Neural-network predictions for known or invented materials:

Hf₂RbAs₃O₁₂ (R3̄c) by ML-DFT-r2SCAN -> formation energy per atom -2.31 eV per atom
GaAsSb (Sb content 6.25%)–AlAs₀.₄₃₇₅P₀.₃₇₅Sb₀.₁₈₇₅ heterointerface, coherently strained to (001)-oriented GaAs by ML-HSE06 + spin-orbit coupling (remark: this method failed a lab check) -> valence band offset ΔE_v (positive if lower in AlAs₀.₄₃₇₅P₀.₃₇₅Sb₀.₁₈₇₅) 0.45 eV
IrAgLiSr₂F₁₂ (P1̄) by ML-DFT-r2SCAN -> shear modulus 19.2 GPa
intermetallic LaHf₂Zn₉ (R3̄m) by ML-DFT-r2SCAN -> plasma frequency ω_p 3.74 eV
Sr3CdS4 (I-42m), Sr migration by the interstitial mechanism, charge: 2, path: the easiest by ML-r²SCAN on a learned potential's paths -> migration energy 0.68 eV
PdTe₂/single-layer α-In₂Se₃ (octahedral In down) by ML-r²SCAN+rVV10 with HSE06 band edges (remark: this method failed a lab check) -> n-type barrier height -0.30 eV
La2AlGaP2 (Cmmm) by ML-r²SCAN, quasi-harmonic to first order -> mean linear thermal expansion coefficient at room temperature from r2SCAN 11.5 ×10⁻⁶ K⁻¹
ScGeO₃ (P3̄1m), (101̄0) surface plane by ML-DFT-r2SCAN -> E_vac − E_VBM 6.18 eV